Surrogate-model predictions

Crystal; Theory; Remark; Work of separation [J/m²]
Mg(0001) [P6₃/mmc]/InSe(0001) [R3m] interface; surrogate r²SCAN+rVV10; this method failed a lab check: work of separation; 0.28
Mo(110) [Im3̄m]/ZnGa₂S₄(100) [I4̄] interface; surrogate r²SCAN+rVV10; this method failed a lab check: work of separation; 2.06
F-43m TmNiSb(110) on Fd-3m La2Hf2O7(110); surrogate r²SCAN+rVV10; -; 1.02
Al(100) [Fm3̄m]/TiNiSn(110) [F4̄3m] interface; surrogate r²SCAN+rVV10; this method failed a lab check: work of separation; 2.79
Sn(100) [I4₁/amd]/ZnO(0001)B [P6₃mc] interface; surrogate r²SCAN+rVV10; this method failed a lab check: work of separation; 1.46
I4/mcm Co2B(101) on Pnma MoGe2(001); surrogate r²SCAN+rVV10; -; 3.71
Re(101̄0) [P6₃/mmc]/MnPt(110) [P4/mmm] interface; surrogate r²SCAN+rVV10; -; 4.2
C(0001) [P6₃/mmc]/Xe(100) [Fm3̄m] interface; surrogate r²SCAN+rVV10; this method failed a lab check: work of separation; 0.16
PdS(110) [P4₂/m]/CdF₂(110) [Fm3̄m] interface; surrogate r²SCAN+rVV10; -; 0.41
W(111) [Pm3̄n]/BaGeF₆(112̄0) [R3̄m] interface; surrogate r²SCAN+rVV10; this method failed a lab check: work of separation; 1.09
HfSi₂(021) [Cmcm]/Ga₂O₃(100) [C2/m] interface; surrogate r²SCAN+rVV10; this method failed a lab check: work of separation; 0.55
Al(111) [Fm3̄m]/Ti₂O(011̄1) [P3̄m1] interface; surrogate r²SCAN+rVV10; -; 2.49
PrN(100) [Fm3̄m]/Ba₂ZnBi₂(010) [Ibam] interface; surrogate r²SCAN+rVV10; -; 0.65
Zr₂Ni(110) [I4/mcm]/CoGa₃(111) [P4₂/mnm] interface; surrogate r²SCAN+rVV10; -; 3.6
TbNiSb(110) [F4̄3m]/LiO(112̄0) [P6₃/mmc] interface; surrogate r²SCAN+rVV10; -; 3.21
BaTe₂(112) [I4/mcm]/Ag₃AsS₄(110) [Pmn2₁] interface; surrogate r²SCAN+rVV10; -; 0.55
Ta₂AlC(0001) [P6₃/mmc]/CoSi(111) [P2₁3] interface; surrogate r²SCAN+rVV10; -; 5.37
SrSn(111) [Cmcm]/MnIr(110) [P4/mmm] interface; surrogate r²SCAN+rVV10; -; 2.35
Pnma IrGe(001) on P-31m Ta2N(10-10); surrogate r²SCAN+rVV10; -; 3.77
P63/mmc Hf(0001) on P63/mmc Pt2Si3(10-10); surrogate r²SCAN+rVV10; -; 3.71
NiSi₂(110) [Fm3̄m]/LiGa(111) [Fd3̄m] interface; surrogate r²SCAN+rVV10; -; 1.25
LaPb₃(111) [Pm3̄m]/MgAg(111) [Pm3̄m] interface; surrogate r²SCAN+rVV10; -; 1.52
P4132 Nb3Al2C(110) on Im-3m Li(110); surrogate r²SCAN+rVV10; -; 2.2
IrO₂(110) [P4₂/mnm]/YNiBi(110) [F4̄3m] interface; surrogate r²SCAN+rVV10; this method failed a lab check: work of separation; 3.08